Surrogate-model predictions

{"formula": "InP", "case": "Zr_In-C_In complex", "xc": "ML-predicted HSE06", "binding energy (positive if they attract) (C_In(+1) + Zr_In(+1) → C_In–Zr_In(+2)) [eV]": -0.13}
{"formula": "AsGa", "case": "Re_Ga-N_As complex", "xc": "ML-predicted HSE06", "binding energy (positive if they attract) (Fermi level at mid-gap) [eV]": 0.35}
{"formula": "rhombohedral AlLaO₃", "case": "Zn_La-As_La complex", "xc": "estimated HSE06", "binding energy (positive if they attract) (As_La(0) + Zn_La(-1) → As_La–Zn_La(-1)) [eV]": 0.43}
{"formula": "alpha-Al₂O₃", "case": "Liᵢ-Nb_Al complex", "xc": "surrogate HSE06", "binding energy (positive if they attract) (Nb_Al(-2) + Li_i(-1) → Nb_Al–Li_i(-3)) [eV]": 1.29}
{"formula": "3C-CSi", "case": "Cl_Si-B_Si complex", "xc": "surrogate HSE06", "binding energy (positive if they attract) (B_Si(-1) + Cl_Si(+2) → B_Si–Cl_Si(+1)) [eV]": 1.35}
{"formula": "o-HfO₂", "sg": "Pca2₁, no. 29", "case": "Hᵢ-P_Hf complex", "xc": "ML-estimated HSE06", "binding energy (positive if they attract) (Fermi level at the host's own trapped hole's level) [eV]": 0.61}
{"formula": "zinc-blende SZn", "case": "Fe_Zn-Fe_Zn complex", "xc": "ML-predicted HSE06", "binding energy (positive if they attract) (Fe_Zn(0) + Fe_Zn(+1) → Fe_Zn–Fe_Zn(+1)) [eV]": 0.21}
{"formula": "beta-Si3N4", "sg": "P63/m", "case": "Ca on Si's site next to interstitial Cr", "xc": "ML-estimated HSE06", "binding energy (positive if they attract) (Ca_Si(-1) + Cr_i(+1) → Ca_Si–Cr_i(0)) [eV]": 2.96}